# Machine-learning estimates for materials that may not exist

Zr6ZnV (No. 8) / ML-r²SCAN / formation energy E_f calculated with spin–orbit coupling (SOC): 0.0 eV per atom
PdCu2Au (P4/mmm) / ML-r²SCAN / formation energy E_f calculated with spin–orbit coupling (SOC): -0.1 eV per atom
Rb2Ba3NpSn2Te8 (No. 161) / ML-r2SCAN+rVV10 / formation energy E_f calculated with spin–orbit coupling (SOC): -1.3 eV per atom
MoMn2SiN (No. 2) / ML-r²SCAN / formation energy E_f calculated with spin–orbit coupling (SOC): -0.4 eV per atom
ThRh2N2 (Fddd) / ML-r²SCAN / formation energy E_f calculated with spin–orbit coupling (SOC): -0.8 eV per atom
TePd9PtAu (No. 2) / ML-r²SCAN / formation energy E_f calculated with spin–orbit coupling (SOC): -0.1 eV per atom
La2Pd4Al3Mn (No. 115) / ML-r²SCAN / formation energy E_f calculated with spin–orbit coupling (SOC): -0.8 eV per atom
Na2Al2Bi2SbAu (No. 186) / ML-r2SCAN+rVV10 / formation energy E_f calculated with spin–orbit coupling (SOC): -0.3 eV per atom
Ti13In2Ga4Re3 (P42/mnm) / ML-r²SCAN / formation energy E_f calculated with spin–orbit coupling (SOC): -0.4 eV per atom
VTe4Pd14Rh3 (No. 1) / ML-r²SCAN / formation energy E_f calculated with spin–orbit coupling (SOC): -0.2 eV per atom
Zr3VN (No. 63) / ML-r²SCAN / formation energy E_f calculated with spin–orbit coupling (SOC): -0.8 eV per atom
NiMo2Zn3 (No. 123) / ML-r²SCAN / formation energy E_f calculated with spin–orbit coupling (SOC): 0.0 eV per atom
Mn3AlCo12Bi2As4 (No. 186) / ML-r²SCAN / formation energy E_f calculated with spin–orbit coupling (SOC): -0.1 eV per atom
La8Sb3Te4Se (R-3m) / ML-r2SCAN+rVV10 / formation energy E_f calculated with spin–orbit coupling (SOC): -1.8 eV per atom
Sc3GeTe2 (No. 71) / ML-r2SCAN+rVV10 / formation energy E_f calculated with spin–orbit coupling (SOC): -1.3 eV per atom
YPdAu4 (No. 12) / ML-r²SCAN / formation energy E_f calculated with spin–orbit coupling (SOC): -0.6 eV per atom
Ru6InSn (P-6m2) / ML-r²SCAN / formation energy E_f calculated with spin–orbit coupling (SOC): 0.1 eV per atom
K2Pb3I8 (No. 12) / ML-r2SCAN+rVV10 / formation energy E_f calculated with spin–orbit coupling (SOC): -0.9 eV per atom
Sr2CuAlO4 (No. 123) / ML-r²SCAN / formation energy E_f calculated with spin–orbit coupling (SOC): -2.7 eV per atom
Sr2SbN2F17 (No. 2) / ML-r2SCAN+rVV10 / formation energy E_f calculated with spin–orbit coupling (SOC): -2.3 eV per atom
Pd7AuGe2 (I4/mmm) / ML-r²SCAN / formation energy E_f calculated with spin–orbit coupling (SOC): -0.3 eV per atom
Ag3MgPu2S6 (No. 12) / ML-r2SCAN+rVV10 / formation energy E_f calculated with spin–orbit coupling (SOC): -1.2 eV per atom
YAsZnPt (No. 216) / ML-r²SCAN / formation energy E_f calculated with spin–orbit coupling (SOC): -0.9 eV per atom
FrNdMgPo3 (No. 63) / ML-r2SCAN+rVV10 / formation energy E_f calculated with spin–orbit coupling (SOC): -1.1 eV per atom